# A fitted model's guesses for materials that may not exist (not first-principles results)

ML-r2SCAN+rVV10 run on two-layer PtI4 (remark: this method failed a lab check) finished: work of separation = 0.27 J/m²
ML-DFT (r2SCAN) run on Co9Ge4B2 [#121] finished: bulk modulus = 202 GPa
ML-r2SCAN with HSE06's shift run on non-crystalline Ge–Si–Te–S (34 at.% Ge, 12 at.% Si, 40 at.% Te and 14 at.% S) (remark: a learned potential made the glass; this method failed a lab check) finished: estimated Tauc gap = 0.7 eV
ML-RPBE run on Cd5NiFe4 [#123], (105) facet finished: adsorption energy of COOH by RPBE = -0.7 eV
ML-DFT (r2SCAN) run on PtRb2H4 [#136] finished: electronic permittivity = 2.7
ML-DFT (r2SCAN) run on Nb (columbium) [#191], Sn in dilute solid solution finished: heat of solution from its element = -0.9 eV
ML-DD-RSH-CAM run on GaInO3 [#148], Gd substitutional on In (GdIn) (remark: further charges may be stable; 4f levels left out) finished: transition level above valence band (+1/0) = 1.2 eV
ML-r2SCAN+rVV10 with HSE06 band edges run on cubic Rh (111) contact on cubic RuSi (110) (remark: this method failed a lab check) finished: electron barrier = 0.5 eV
an ML model of the study of adsorption in HSE06 (starting from r2SCAN's structures) run on NbSi2 (niobium disilicide) [#68], (001) facet finished: adsorption energy of O by HSE06 = -1.0 eV
ML-DFT (r2SCAN) run on Ca2Pd3Au9 [C222], (101) surface finished: work function = 4.4 eV
ML-hybrid DFT (HSE06) run on MgCu2GeO4 [#13], K substitutional on Cu (KCu) (remark: further charges may be stable) finished: transition level above valence band (0/-1) = 2.7 eV
an ML model of the study of adsorption in HSE06 (starting from r2SCAN+rVV10's structures) run on Sb2O3F3 [#155], (01-12) facet finished: adsorption energy of CO by HSE06 = -0.4 eV